Neither calculated nor measured, every value below is a machine-learned model's estimate of what the named method would find. Some random noise has been added.

Using ML-predicted HSE06 hybrid DFT, we find that the total binding energy (neutral cluster relative to all its separate neutral parts, positive if bound) for a cluster of two In and two Sb substituted next to a vacancy in diamond cubic Si (Fd-3m) is 6.3 eV.
When a pair made of bromine substituting for silicon and manganese substituting for germanium in zinc-blende Si0.5Ge0.5 (ordered alloy) is treated with ML-predicted HSE06 hybrid DFT, the binding energy Eb (> 0 is attractive) for neutral pair from neutral constituents is 2.1 eV.
According to ML-predicted HSE06 hybrid DFT, the binding energy for neutral pair from neutral constituents (> 0 is attractive) for the B_i-Cd_Ge complex in zinc-blende Si0.5Ge0.5 (F-43m, compositionally ordered alloy) equals 2.2 eV.
The ML-predicted HSE06 hybrid DFT data give the sequential binding energy (energy with which the preformed neutral cluster holds one further neutral interstitial) for sulfur at an interstitial site bound to a vacancy decorated with four B on adjacent substitutional sites in diamond cubic Si as 5.1 eV.
